Estimated by a model fitted to DFT

Task: estimate the surrogate HSE06 result for an In substitutional on Hf next to the Fe interstitial in hafnium oxide (HfO2) (space group Pca21).
Answer: binding energy (positive if they attract) (In_Hf(-1) + Fe_i(+2) → In_Hf–Fe_i(+1)) 0.64 eV

Task: estimate the ML-estimated HSE06 result for a Zr substitutional on Al next to the vanadium interstitial in α-Al2O3 (remark: shallow levels aren't counted).
Answer: transition level above valence band (0/-1) 6.99 eV